Estimated by a model fitted to DFT

Task: estimate the ML-predicted HSE06 result for a Ta_Hf-C_Hf pair in o-HfO₂ (space group Pca2₁, #29) (remark: shallow levels aren't counted).
Answer: charge-state transition level (3-/4-) under the CBM 0.91 eV

Q: What does ML-predicted HSE06 give for Mo on Ga's site next to Sc on Ga's site in β-Ga2O3 (space group C2/m)?
A: The complex binding energy for (Mo_Ga-Sc_Ga)⁰ from Mo_Ga⁰ + Sc_Ga⁰ (> 0 is attractive) is 0.05 eV.

Task: estimate the ML-predicted HSE06 result for a Ta_Zr-Ba_Zr pair in m-ZrO₂.
Answer: complex binding energy for Fermi level at the host's own trapped hole's level (> 0 is attractive) -0.1 eV

Task: estimate the ML-predicted r²SCAN result for migration of the Bi_C–V_C pair in 4H-SiC (space group P6₃mc, #186) (q=-1).
Answer: migration barrier 4.99 eV

Task: estimate the surrogate HSE06 result for a Naᵢ-Cl_S pair in molybdenite (MoS₂) (space group P6₃/mmc, #194).
Answer: complex binding energy for neutral pair from neutral constituents (> 0 is attractive) 0.08 eV

Q: What does ML-predicted HSE06 give for a Niᵢ-Cl_O pair in corundum (Al₂O₃)?
A: The complex binding energy for (Cl_O-Niᵢ)³⁺ from Cl_O⁺ + Niᵢ²⁺ (> 0 is attractive) is -0.57 eV.

Q: What does ML-predicted HSE06 give for K on Al's site next to a vacancy of N in wurtzite AlN (space group P63mc) (remark: shallow levels aren't counted)?
A: The charge-state transition level (-/2-) referenced to the VBM is 5.3 eV.

Q: What does surrogate HSE06 give for a Coᵢ-Mo_In pair in bixbyite In₂O₃?
A: The complex binding energy for (Mo_In-Coᵢ)⁵⁺ from Mo_In³⁺ + Coᵢ²⁺ (> 0 is attractive) is -2.12 eV.

Task: estimate the surrogate HSE06 result for a Liᵢ-S_As pair in GaAs (gallium arsenide).
Answer: complex binding energy for p-type limit, EF = Ev (> 0 is attractive) -0.44 eV

Q: What does ML-estimated HSE06 give for a Feᵢ-Cᵢ pair in GaN (gallium nitride) (remark: shallow levels aren't counted)?
A: The charge-state transition level (2+/+) referenced to the VBM is 1.44 eV.

Q: What does estimated HSE06 give for a Sc_Hf-Ga_Hf pair in monoclinic HfZrO₄ (hafnium zirconium oxide) (space group Pc, #7) (chemically ordered alloy) (remark: shallow levels aren't counted)?
A: The charge-state transition level (0/2-) referenced to the VBM is 1.24 eV.

Q: What does ML-estimated HSE06 give for Mn on In's site next to Sn on In's site in zinc-blende InP (space group F-43m)?
A: The complex binding energy for n-type limit, EF = Ec (> 0 is attractive) is 0.3 eV.